Estimates from a network trained on simulations for possibly hypothetical materials (not first-principles results):

With ML-r2SCAN, we obtain for Sc2Ni2Sn [P4/mbm, #127] a phonon-limited resistivity at 300 K of 26.5 μΩ cm. With ML-r²SCAN with HSE06 band edges, we obtain for an ErBi contact to Si(111) (remark: this method failed a lab check; 4f levels left out) an electron barrier of 0.39 eV.